Surrogate-model predictions for known or invented materials (not first-principles results).

At the ML-GW (G0W0 from r2SCAN) level, BaScO(BO3) (Pnma, #62) shows a predicted band gap of 6.68 eV.
At the ML-r2SCAN+D3 level, non-crystalline GaAsSe (atomic ratio Ga:As:Se = 12:15:73) (remark: a learned potential made the glass) shows a formation energy of -0.13 eV/atom.
According to ML-r2SCAN, La4MgCdSe8 (P-42m, #111) (remark: without LO-TO splitting) has a highest zone-center phonon of 263 cm⁻¹.
According to ML-r2SCAN+rVV10 with HSE06 band edges, the Im-3m sodium(110)/I4/mmm Ba4As2O(101) interface, lattice match 2 (remark: this method failed a lab check) has an electron barrier of 0.01 eV.
At the ML-r2SCAN level, the (210) surface of Sm2OS2 (P21/c) shows a surface energy of 0.78 J/m².
At the ML-HSE06 level, Sr2ScNbO6 (Fm-3m) shows an electronic permittivity of 4.21.
At the ML-HSE06 level, SrBeSiO4 (P63, #173) shows a predicted band gap of 6.66 eV.
At the ML-r2SCAN+rVV10 level, SnTe2O6F2 (P21/c) (remark: without LO-TO splitting) shows a highest zone-center phonon of 830 cm⁻¹.
According to ML-HSE06 + SOC, In0.5625Ga0.4375As/In0.8125Al0.1875As on InAs(110) (remark: this method failed a lab check) has a hole barrier from the first layer into the second of 0.17 eV.
At the ML-HSE06 level, V2BrClF4 (P2/m, #10) shows an electronic permittivity of 3.08.
According to ML-r2SCAN+rVV10 with HSE06 band edges, R3m indium monoselenide (0001) on top of P63mc beryllium oxide (10-10) has a valence offset (film less substrate) of 2.81 eV.
At the ML-HSE06 level, Fe_i in PoS2 (R-3m, #166) (remark: further charges may be stable) shows a transition level above valence band (+1/0) of 1.21 eV.
At the ML-HSE06 level, Al2Si3AsS5 (R-3m, #166) shows a predicted band gap of 1.72 eV.
At the ML-r2SCAN level, Zn6Ga3Fe2S7O27 (P3m1) shows a predicted band gap of 0.81 eV.
According to ML-HSE06, a (010) slab of Ca4SbRh3F20 (Pmna, #53) (from the bulk band edges) has an ionization energy of 7.68 eV.
According to ML-r2SCAN+rVV10, P-3m1 AgScSe2(0001) on Fm-3m Au(100), fit 2 (remark: this method failed a lab check) has a work of separation of 1.32 J/m².
According to ML-r2SCAN, La3Ni8Sn (R3m, #160) has a shear modulus of 30.7 GPa.
According to ML-r2SCAN+rVV10, Fm-3m lutetium monosulfide (100) deposited on P-421m AgYTe2(100), lattice match 2 (remark: this method failed a lab check) has a work of separation of 0.83 J/m².
At the ML-r2SCAN level, dilute-limit Mg incorporation in tin (Sn) (Fd-3m, #227) shows a heat of solution from its element of 0.35 eV.
According to ML-r2SCAN+rVV10, a (001) slab of Zr2CoRhSb2 (Pm, #6) has an ionization energy of 3.89 eV.
According to ML-HSE06+D3, Ti3Si4Sn3Te2Se12 (P-1, #2) has a formation energy of -0.67 eV per atom.
At the ML-r2SCAN+rVV10 level, non-crystalline B24.2Mg11.9Si2.9P2O59 (remark: a learned potential made the glass) shows a Young's modulus of 60 GPa.
At the ML-HSE06 + SOC level, Si0.21875Ge0.6875Sn0.09375/Hg0.375Zn0.625Se on Ge(110) (remark: this method failed a lab check) shows an electron barrier from the first layer into the second of -0.50 eV.
According to ML-r2SCAN, a (114) slab of Mg4Pd3In8 (P-4m2, #115) has a work function of 4.04 eV.